These notes report only estimates from a machine-learned model of what the named methods would give, not calculations or measurements. Some random noise has been added.

In this work, the energy of segregation (dopant at the optimal interface site minus dopant in the semiconductor) for interstitial Zn at the Si$_{0.9}$Ge$_{0.1}$O$_{2}$/Si (001) interface (remark: an idealized interface; a learned potential made the glass) at the estimated r2SCAN level is -3.62 eV.
This section concerns a single Au interstitial placed at the CaO-on-Si (001) interface (remark: an idealized interface; a learned potential made the glass), whose interfacial dopant segregation energy in estimated r2SCAN is about -0.98 eV.
With estimated r2SCAN, the interface segregation energy (referenced to the dopant inside the semiconductor, negative if the best interface site attracts it) for the Mg/Ge (001) interface with an interstitial Ta atom (remark: an idealized interface) is -1.9 eV.
Estimated r2SCAN puts the interface segregation energy (referenced to the dopant inside the semiconductor, negative if the best interface site attracts it) for an extra B atom between lattice sites at the buried interface of Sb (arsenic type)-covered SiGe (001) (remark: an idealized interface) at -3.0 eV.
In the estimated r2SCAN description of an interstitial Fe atom at the HfSi$_{2}$ (C49)/SiGe (001) interface (remark: an idealized interface), the dopant segregation energy (best interface site relative to the semiconductor interior, negative if the interface is preferred) is -2.65 eV.
Density functional theory with estimated r2SCAN puts the bulk-to-interface transfer energy (dopant energy at the best interface site minus that in the semiconductor) for an extra Pt atom between lattice sites at the interface that Si (001) forms with Sn (remark: an idealized interface) at about -2.7 eV.
The segregation energy per dopant atom for the B interstitial at the Si (001) face beneath a layer of Zr$_{2}$Cu (relaxed from COD 1524981) (remark: an idealized interface), according to estimated r2SCAN, is -4.81 eV.
This section concerns an interstitial Al atom at the Si (111) face beneath a layer of ScPt$_{3}$ (relaxed from COD 1523300) (remark: an idealized interface), whose interfacial segregation energy (energy at the preferred interface site, taking the semiconductor interior as zero) in estimated r2SCAN is -3.7 eV.
Here the interfacial segregation energy for a substitutional Ga atom at the interface of Mo$_{3}$Ge (A15) on Si (111) (remark: an idealized interface) is given by estimated r2SCAN as about -1.00 eV.
The estimated r2SCAN result for the interface segregation energy of a single B atom replacing Si at the plane of contact between V$_{2}$H and Si (001) (remark: an idealized interface) is -0.7 eV.
The short answer is that the estimated r2SCAN interfacial segregation energy for interstitial Zr at the interface that Ge (111) forms with Ir$_{2}$Si (Co2Si type) (remark: an idealized interface) is about -3.66 eV.
The segregation energy (best interface site versus semiconductor bulk, negative values favour pile-up) obtained with estimated r2SCAN for the Al_i defect sitting between the Ni$_{2}$Si film and the SiGe (001) surface (remark: an idealized interface) is -3.54 eV.
Note that the estimated r2SCAN dopant segregation energy for an interstitial Na atom sitting between the TaAl$_{3}$ film and the Si (001) surface (remark: an idealized interface) is 0.0 eV.
According to estimated r2SCAN, the solute segregation energy (energy with the dopant at its preferred interface site less that with it in the semiconductor) for a single In atom replacing Si at the boundary between Si (110) and a film of ZrC (remark: an idealized interface) equals about -0.9 eV.
